Machine-learning estimates, not calculations

[ML-estimated r2SCAN+rVV10] Rh(111) on top of CaPtO3(010) (remark: this method failed a lab check: work of separation): work of separation per unit area = 1.43 J/m²
[ML-estimated r2SCAN+rVV10] Al(111) on top of ZrO2(−111) (baddeleyite structure) (remark: this method failed a lab check: a work of adhesion's change between two substrates): interface separation energy = 0.97 J/m²
[ML-estimated r2SCAN+rVV10] Pt(111) on top of CdF2(110) (fluorite structure) (remark: this method failed a lab check: a work of adhesion's change between two substrates): interface separation energy = 0.99 J/m²
[ML-estimated r2SCAN+rVV10] MgCl2(0001) on top of RbLuSe2(0001): work of separation per unit area = 0.18 J/m²